Estimates, from a fitted model

# ML-estimated forbidden gap [electron volts]; ML-estimated heat of formation [eV/atom]; ML-estimated static dielectric constant ε_s
K6YbI3O11, 2.89 -1.67 7.9
CaSi0.05Ge0.95Bi2O6 (R-3), 3.18 -1.92 29.9
CsAs4ClO6, 3.92 -1.48 9.6
GaC0.05N0.95, 3.18 -0.68 10.1
tin calcium selenide (Sn0.8Ca0.2Se), 0.76 -0.75 62
silver europium oxide (Ag2EuO2) (Immm), 1.84 -1.51 15.7
La4Cd2SiPb2O14, 2.82 -2.63 18.5
CsLaTiO4, 4.39 -3.26 27.1
InSb0.1P0.9, 1.12 -0.32 13.5
Zn1.6Co0.4NCl, 2.74 -0.70 8.9
FeSb(SO3)3, 2.76 -1.38 9.4
Cs3Nb2CuSe12, 1.26 -0.83 9.4
gallium indium oxide (Ga0.9In0.1O) (I4/mcm), 3.10 -1.93 10.5
CrNd1.9La0.1I2O11, 2.88 -1.93 12.2
Ni1.5SiFe0.5O4, 3.43 -2.13 8.2
cesium indium tin sulfide (CsInSnS4), 2.77 -0.90 8.6